These calculated values have been blurred a little, so none is exact

formula	space group	case	method	remark	result
diamond cubic silicon	-	Co–In defect pair (Co_i–In_Si)	approximate DFT-HSE06	at or just beyond a band edge in HSE06	E(+1/0) - E_VBM 0.19 eV
ferroelectric orthorhombic hafnium dioxide	-	Ta–C defect pair (Ta_Hf–C_O)	approximate DFT-HSE06	-	E(-1/-3) - E_VBM 5.82 eV
beta-silicon nitride	-	H–H defect pair (H_i–H_i)	approximate DFT-HSE06	-	E(+2/0) - E_VBM 1.65 eV
diamond-cubic Ge	Fd-3m	In on Ge's site next to interstitial F	approximate DFT-HSE06	-	E(0/-2) - E_VBM 0.69 eV
sapphire (aluminium oxide)	-	Zr–La defect pair (Zr_Al–La_Al)	approximate DFT-HSE06	-	E(+2/+1) - E_VBM 0.28 eV
A-type lanthanum(III) oxide	-	Si–N defect pair (Si_La–N_O)	approximate DFT-HSE06	-	E(+3/+2) - E_VBM 2.3 eV
baddeleyite (zirconium oxide)	-	Nb–Cl defect pair (Nb_Zr–Cl_O)	approximate DFT-HSE06	-	E(+1/0) - E_VBM 4.06 eV
4H-silicon carbide	-	O–S defect pair (O_i–S_C)	approximate DFT-HSE06	at or just beyond a band edge in HSE06	E(0/-1) - E_VBM 3.57 eV
bixbyite indium sesquioxide	Ia-3	N–Ga defect pair (N_O–Ga_In)	approximate DFT-HSE06	-	E(0/-1) - E_VBM 2.14 eV
ZnTe	F-43m	vacancy of Zn next to interstitial H	approximate DFT-HSE06	v_Zn–H_i(-3) is lower with its parts further apart	E(-1/-3) - E_VBM 2.41 eV
zinc-blende SiGe	F-43m	interstitial O next to interstitial O, an ordered alloy	approximate DFT-HSE06	O_i–O_i(+2) can rearrange into a lower defect; the host may rearrange around O_i–O_i(+2); at or just beyond a band edge in HSE06	E(+2/0) - E_VBM 0.09 eV
α-beryllia	-	vacancy–Li defect pair (Va_Be–Li_Be)	approximate DFT-HSE06	Li_Be–v_Be can rearrange into a lower defect	E(-2/-3) - E_VBM 3.44 eV
C-type scandium(III) oxide	-	vacancy–Zr defect pair (Va_Sc–Zr_Sc)	approximate DFT-HSE06	at or just beyond a band edge in HSE06	E(-2/-4) - E_VBM 6.14 eV
zircon-type hafnium orthosilicate	-	Al atom occupying a Si lattice site (Al_Si)	approximate DFT-HSE06	-	E(0/-1) - E_VBM 0.51 eV
w-aluminum nitride	-	vacancy–C defect pair (Va_N–C_N)	approximate DFT-HSE06	-	E(-1/-2) - E_VBM 5.14 eV
2H-molybdenum(IV) sulfide	-	Re atom occupying a Mo lattice site (Re_Mo)	approximate DFT-HSE06	the donor level of Re_Mo is probably too deep	E(+1/0) - E_VBM 1.03 eV
fluorite calcium fluoride	-	vacancy–La defect pair (Va_Ca–La_Ca)	approximate DFT-HSE06	-	E(0/-1) - E_VBM 0.88 eV
wurtzite gallium(III) nitride	P63mc	N–In defect pair (N_i–In_Ga)	approximate DFT-HSE06	-	E(+2/+1) - E_VBM 0.71 eV
alpha-quartz silicon dioxide	-	Mg–B defect pair (Mg_Si–B_Si)	approximate DFT-HSE06	B_Si–Mg_Si(-3) may not be converged	E(-2/-3) - E_VBM 5.46 eV
rutile GeO2	P42/mnm	N on O's site next to N on O's site	approximate DFT-HSE06	-	E(+3/+2) - E_VBM 0.63 eV
sinoite (disilicon dinitride oxide)	-	vacancy–vacancy defect pair (Va_Si–Va_O)	approximate DFT-HSE06	the host may rearrange around v_O–v_Si(+2); a lower state of v_O–v_Si(+2) may be missing	E(+2/0) - E_VBM 2.12 eV
InGaZnO4	P2/m	N on O's site next to Zn on Ga's site, an ordered alloy	approximate DFT-HSE06	the host may rearrange around N_O–Zn_Ga(+4); N_O–Zn_Ga(+4) may not be converged; N_O–Zn_Ga(+3) may not be converged	E(+4/+3) - E_VBM 0.11 eV
tetragonal strontium titanium oxide	-	H–Mg defect pair (H_i–Mg_Ti)	approximate DFT-HSE06	sensitive to the host's soft mode; the perfect host can distort, which the reference lacks; the host may rearrange around Mg_Ti–H_i(+1)	E(+1/-1) - E_VBM 0.88 eV